formula	theory	interface energy [J/m²]
ZrIr3 on Si(110), with segregated Au	ML-r²SCAN	-0.16
TiAl2 on an AlGaAs2(001) substrate	ML-r²SCAN	0.89
Zr2Si on a ZnO(0001) substrate	ML-r²SCAN	-4.33
HfGe2 on CdS(0001)	ML-r²SCAN	-0.78